Rough figures, taken from calculations and perturbed at random.

If you need the lowest energy found relative to the nearest pair (charge +2, 4.98 Å apart) for the (Zr_Hf + Vac_O) complex in monoclinic hafnium(IV) oxide (P2₁/c), approximate r²SCAN gives -0.09 eV.
Entry for the (C_B + Vac_N) complex in c-boron nitride (remark: C_B–v_N can rearrange into a lower defect; at or just beyond a band edge in HSE06): approximate r²SCAN transition level above valence band (+3/+2) = about -0.53 eV.
For the binding energy (positive if they attract) (Y_Zr(0) + Y_Zr(+1) → Y_Zr–Y_Zr(+1)) for Y on Zr's site next to Y on Zr's site in HfZrO4 (Pc, an ordered alloy) (remark: the host may rearrange around Y_Zr–Y_Zr(+1); the host may rearrange around Y_Zr(+1)), the approximate PBE0 value is about 1.07 eV.
As for Al- or Ga-site Sn at the AlN-on-GaN(0001) interface (2.85×10¹⁴ atoms/cm²), the partition energy (inside AlN less inside GaN) with approximate r²SCAN comes out at about 0.28 eV.
According to approximate HSE, the binding energy (positive if they attract) (between neutral defects) for the (Si_In + Zn_In) complex in bixbyite diindium trioxide (Ia3̄) equals 3.04 eV.
Next is Si(110) contacted by NiSb (remark: this method failed its lab check), where approximate r²SCAN with HSE06 band edges puts the electron barrier at about 0.34 eV.
Density functional theory with approximate HSE puts the transition level below conduction band (0/-2) for the (Zn_In + Zn_In) complex in bixbyite diindium trioxide at about 1.02 eV.
Approximate r²SCAN predicts the segregation energy per defect for the Cl-doped Ir Σ11(113) GB (tight substitutional site) to be -2.3 eV.
In approximate HSE, the binding energy (positive if they attract) (between neutral defects) associated with the (Hf_Al + Vac_O) complex in sapphire (aluminum(III) oxide) is 1.42 eV.
The predicted metastable transition level below conduction band (+4/+3) for As on N's site next to Li on Ga's site in wurtzite GaN (P63mc) (remark: As_N–Li_Ga(+4) can rearrange into a lower defect; As_N–Li_Ga(+4) may not be converged; As_N–Li_Ga can rearrange into a lower defect; a lower state of As_N–Li_Ga(+4) may be missing), using approximate HSE, is about 2.5 eV.
System: the Al₀.₆₂₅In₀.₃₇₅P/Al₀.₉₃₇₅Ga₀.₀₆₂₅As₀.₆₂₅P₀.₃₇₅ heterojunction, coherently strained to (001)-oriented In₀.₁₂₅Ga₀.₈₇₅P; functional: approximate HSE06+SOC; electron barrier from the first layer into the second: 0.0 eV.
